Zn3Bi4Au6 (Immm)
functional: ML-r²SCAN+rVV10
estimated bandgap energy: 0.0 eV

Cu$_3$Au(111) coating on tugarinovite-type WO$_2$(111)
functional: ML-r²SCAN+rVV10
remark: this method failed a lab check
ideal work of separation (W$_{sep}$): 1.5 J/m^2